Estimates for ideal, clean interfaces

LiO(10-10) deposited on PbCl2(001); surrogate r2SCAN+rVV10; work per unit area to separate the interface into two free surfaces: 0.4 J m⁻²
trigonal GeO2(01-11) deposited on BaS(100); surrogate r2SCAN+rVV10; work per unit area to separate the interface into two free surfaces: 1.3 J m⁻²
HfMo2(110) deposited on AlP(110); surrogate r2SCAN+rVV10 (remark: this method failed a lab check: work of separation); work per unit area to separate the interface into two free surfaces: 3.5 J m⁻²
Fm-3m Pt(111) on Fddd TiGe2(010); surrogate r2SCAN+rVV10; work per unit area to separate the interface into two free surfaces: 3.8 J m⁻²
SrSn(001) deposited on hexagonal La(0001); surrogate r2SCAN+rVV10; work per unit area to separate the interface into two free surfaces: 1.5 J m⁻²
Al3Sc(111) coating on NaTaO3(120) (orthorhombic perovskite type); surrogate r2SCAN+rVV10 (remark: this method failed a lab check: a work of adhesion's change between two substrates); reversible work per unit area to separate the interface into two free surfaces: 1.1 J m⁻²
Fm-3m Ir(100) on C2/m AlNbO4(20-1); surrogate r2SCAN+rVV10 (remark: this method failed a lab check: work of separation); work per unit area to separate the interface into two free surfaces: 1 J m⁻²
Ba4Sb2O(001) deposited on CaZnF4(001); surrogate r2SCAN+rVV10; work per unit area to separate the interface into two free surfaces: 0.8 J m⁻²
P63/mmc Ru(10-11) on I4/mmm In(110); surrogate r2SCAN+rVV10; work per unit area to separate the interface into two free surfaces: 3 J m⁻²
LaGa2(0001) deposited on PbF2(111); surrogate r2SCAN+rVV10 (remark: this method failed a lab check: work of separation); work per unit area to separate the interface into two free surfaces: 2 J m⁻²
CoGa(110) deposited on AgInTe2(110); surrogate r2SCAN+rVV10 (remark: this method failed a lab check: work of separation); work per unit area to separate the interface into two free surfaces: 1.1 J m⁻²
TbTe(100) deposited on MoB(001); surrogate r2SCAN+rVV10; work per unit area to separate the interface into two free surfaces: 1.9 J m⁻²
ZnGa2Te4(001) deposited on InP(110); surrogate r2SCAN+rVV10; work per unit area to separate the interface into two free surfaces: 0.8 J m⁻²
P6/mmm MgB2(10-11) on P63mc CdSe(0001)A; surrogate r2SCAN+rVV10 (remark: this method failed a lab check: work of separation); work per unit area to separate the interface into two free surfaces: 1 J m⁻²
TeO2(100) deposited on SnSe2(0001); surrogate r2SCAN+rVV10; work per unit area to separate the interface into two free surfaces: 0.2 J m⁻²
SrS(100) deposited on cubic CdS(100); surrogate r2SCAN+rVV10; work per unit area to separate the interface into two free surfaces: 0.8 J m⁻²